Machine-learning estimates, not calculations

With surrogate HSE06, we obtain for one La atom in place of a host Hf atom directly beside Sn on the Hf sublattice in polar orthorhombic HfO2 [Pca21] (remark: shallow levels aren't counted) a transition level above valence band (+1/0) of 0.61 eV.